Estimated by a model fitted to DFT

ML-r2SCAN+rVV10 gives NbIr (100) on a Ta₂C (0001) substrate a work of separation of 6 J/m².